ML estimates for real and hypothetical materials (not first-principles results).

With ML-r²SCAN, we obtain for Y₃Si₃V₂Al [P-62m] a ρ_0 × λ of 56.1 ×10⁻¹⁶ Ω m². With ML-r²SCAN, we obtain for Y8Al2Sn [C2/m] a ρ_0 × λ of 36.0 ×10⁻¹⁶ Ω m². With ML-r²SCAN, we obtain for Ag₃Zr₁₃ [Amm2] a ρ_0 × λ of 23.8 ×10⁻¹⁶ Ω m². With ML-r²SCAN, we obtain for LiCa₂Si₃ [Pnnm] a ρ_0 × λ of 45.6 ×10⁻¹⁶ Ω m². With ML-r²SCAN, we obtain for LaAg₃ [Pmmn] a ρ_0 × λ of 19.5 ×10⁻¹⁶ Ω m². Calculations on Y2TaCo2B4C [C2/m] with ML-r²SCAN yield a ρ_0 × λ of 20.4 ×10⁻¹⁶ Ω m². Calculations on Ti₃AuSb₅ [P-1] with ML-r²SCAN+rVV10 yield a ρ_0 × λ of 27.5 ×10⁻¹⁶ Ω m². Calculations on Ti₂TaCu₃ [Cmmm] with ML-r²SCAN yield a ρ_0 × λ of 12.5 ×10⁻¹⁶ Ω m². Calculations on Ca₄Lu₂AlCuSe₁₂ [I4/m] with ML-r²SCAN yield a ρ_0 × λ of 41.6 ×10⁻¹⁶ Ω m². Calculations on Sr4NNi [I4/mcm] with ML-r²SCAN yield a ρ_0 × λ of 41.7 ×10⁻¹⁶ Ω m². Calculations on Ru5Al5N6 [Amm2] with ML-r²SCAN yield a ρ_0 × λ of 20.7 ×10⁻¹⁶ Ω m². Calculations on Sc₆Ga₂Al [Pnnm] with ML-r²SCAN yield a ρ_0 × λ of 38.1 ×10⁻¹⁶ Ω m². Calculations on La2Mg3Al16Zn2 [P-4] with ML-r²SCAN yield a ρ_0 × λ of 16.7 ×10⁻¹⁶ Ω m². With ML-r²SCAN, we obtain for YMg₈Cu₁₆Sn₃Te₁₂ [P3m1] a ρ_0 × λ of 57.7 ×10⁻¹⁶ Ω m². Calculations on MnRu₈In₂ [Immm] with ML-r²SCAN yield a ρ_0 × λ of 15.1 ×10⁻¹⁶ Ω m². Calculations on Tm3Mo [P-62c] with ML-r²SCAN yield a ρ_0 × λ of 31.7 ×10⁻¹⁶ Ω m². With ML-r²SCAN, we obtain for RhPtSi [F-43m] a ρ_0 × λ of 10.1 ×10⁻¹⁶ Ω m². Calculations on Co₃Be₄B₂ [P-62m] with ML-r²SCAN yield a ρ_0 × λ of 17.4 ×10⁻¹⁶ Ω m². Calculations on BaRhPtP [P6₃/mcm] with ML-r²SCAN yield a ρ_0 × λ of 16.7 ×10⁻¹⁶ Ω m². With ML-r²SCAN, we obtain for UTe₂WO₂ [P4/nmm] a ρ_0 × λ of 42.3 ×10⁻¹⁶ Ω m². With ML-r²SCAN, we obtain for Ti₆NbSn [P2₁2₁2₁] a ρ_0 × λ of 27.0 ×10⁻¹⁶ Ω m². With ML-r²SCAN, we obtain for Ba₂NiIrZn₄ [P-4] a ρ_0 × λ of 22.2 ×10⁻¹⁶ Ω m². With ML-r²SCAN, we obtain for Mg₂WCu [Immm] a ρ_0 × λ of 13.5 ×10⁻¹⁶ Ω m². With ML-r²SCAN, we obtain for Ba₃LaAl₃TaO₁₂ [Cmmm] a ρ_0 × λ of 54.0 ×10⁻¹⁶ Ω m².